According to ML-r2SCAN+rVV10 with HSE06 band edges, Pm-3m CsCl(110) on I4/mmm Sr3Ti2O7(001) has a conduction band offset of the film with respect to the substrate of 1.28 eV.
According to ML-r2SCAN+rVV10 with HSE06 band edges, tetragonal MgF<sub>2</sub>(101)/tetragonal BaSe<sub>3</sub>(100) has a conduction band offset of the film with respect to the substrate of 2.87 eV.
According to ML-r2SCAN+rVV10 with HSE06 band edges, R3m MoS2(0001) on P-3m1 Sm2O2S(01-11) (remark: 4f levels left out) has a conduction band offset of the film with respect to the substrate of -2.22 eV.
According to ML-r2SCAN+rVV10 with HSE06 band edges, Pmmm KAuO2(010) on Fd-3m Si(110) has a conduction band offset of the film with respect to the substrate of 1.29 eV.
At the ML-r2SCAN+rVV10 with HSE06 band edges level, cubic KNiF<sub>3</sub>(100)/cubic Y<sub>2</sub>O<sub>3</sub>(110) shows a conduction band offset of the film with respect to the substrate of -0.49 eV.
According to ML-r2SCAN+rVV10 with HSE06 band edges, hexagonal AlN(10-10)/tetragonal Ba<sub>4</sub>As<sub>2</sub>O(001) has a conduction band offset of the film with respect to the substrate of 2.24 eV.
According to ML-r2SCAN+rVV10 with HSE06 band edges, 6H SiC(0001)B on P63mc ZnO(10-10) has a conduction band offset of the film with respect to the substrate of 1.78 eV.
At the ML-r2SCAN+rVV10 with HSE06 band edges level, cubic CdSe(110)/tetragonal ZnGeAs<sub>2</sub>(101) shows a conduction band offset of the film with respect to the substrate of -0.60 eV.
At the ML-r2SCAN+rVV10 with HSE06 band edges level, P63mc BeO(10-10) on Fm-3m LaN(100) shows a conduction band offset of the film with respect to the substrate of 5.33 eV.
At the ML-r2SCAN+rVV10 with HSE06 band edges level, Pnma SrCaSi(100) on R-3 ZnPtF6(01-12) shows a conduction band offset of the film with respect to the substrate of -0.27 eV.
According to ML-r2SCAN+rVV10 with HSE06 band edges, cubic GaAs(110)/cubic Y<sub>2</sub>O<sub>3</sub>(110) has a conduction band offset of the film with respect to the substrate of -1.18 eV.
At the ML-r2SCAN+rVV10 with HSE06 band edges level, orthorhombic CaTiO<sub>3</sub>(001)/monoclinic Y<sub>2</sub>MoO<sub>6</sub>(010) shows a conduction band offset of the film with respect to the substrate of 0.27 eV.